Estimates from a network trained on simulations for materials that may not exist.

With ML-HSE06 with spin–orbit coupling, we obtain for the GaAs0.875P0.125/Ge heterojunction on In0.25Ga0.75As(001) (remark: this method failed a lab check) a conduction band lineup (Ge measured from GaAs0.875P0.125) of -0.11 eV. Calculations on the In0.125Ga0.875As/Al0.1875Ga0.8125As heterojunction on InP(001) with ML-HSE06 with spin–orbit coupling (remark: this method failed a lab check) yield a conduction band lineup (Al0.1875Ga0.8125As measured from In0.125Ga0.875As) of 0.25 eV. With ML-HSE06 with spin–orbit coupling, we obtain for the In0.1875Ga0.8125As/In0.8125Al0.0625Ga0.125P heterojunction on InAs0.25P0.75(001) (remark: this method failed a lab check) a conduction band lineup (In0.8125Al0.0625Ga0.125P measured from In0.1875Ga0.8125As) of 0.35 eV. With ML-HSE06 with spin–orbit coupling, we obtain for the Mg0.375Cd0.0625Zn0.5625O/Mg0.125Cd0.25Zn0.625O heterojunction on ZnO(0001) (remark: this method failed a lab check) a conduction band lineup (Mg0.125Cd0.25Zn0.625O measured from Mg0.375Cd0.0625Zn0.5625O) of -0.74 eV.